Estimated by a model fitted to DFT

Task: estimate the surrogate r2SCAN+rVV10 result for Ce(111) on N-ended TaN(11−21) (ε-TaN structure) (remark: this method has passed no lab check, and failed one on pairs that react).
Answer: work of separation (WoS) 3.68 J/m^2

Task: estimate the surrogate r2SCAN+rVV10 result for magnesium fluoride (100) with a samarium (0001) overlayer (remark: this method failed a lab check: work of separation).
Answer: work of interfacial separation 0.73 J/m^2